Estimates from a network trained on simulations for materials that may not exist (not first-principles results).

Task: estimate the ML-r2SCAN+rVV10 result for orthorhombic Cs2PoI6 (Fmmm, orthorhombic).
Answer: average electron effective mass 0.43 m_e

Q: What does ML-r2SCAN+U+rVV10 give for tetragonal V5Br2OF19 (I-42m, tetragonal)?
A: The average electron effective mass is 18.9 m_e.

Task: estimate the ML-r2SCAN+rVV10, without spin-orbit coupling, over all directions result for monoclinic gold oxide AuO (P2_1/c, monoclinic).
Answer: average electron effective mass 0.87 m_e

Task: estimate the ML-r2SCAN+rVV10 result for monoclinic BaSb2Se4 (P2_1/c, monoclinic).
Answer: average electron effective mass 0.64 m_e

Task: estimate the ML-r2SCAN+rVV10 result for C22H10N8FeNi8 (P-1).
Answer: average electron effective mass 4.1 m_e

Task: estimate the ML-r2SCAN+U result for tetragonal RuGeZrO6 (P4_2nm, tetragonal).
Answer: average electron effective mass 6.4 m_e

Q: What does ML-r2SCAN give for Ba3ZnPdO6 (R-3c)?
A: The average electron effective mass is 7.5 m_e.

Task: estimate the ML-r2SCAN result for trigonal rubidium sodium cobalt hydride Rb2NaCoH6 (P-3m1, trigonal).
Answer: average electron effective mass 1.00 m_e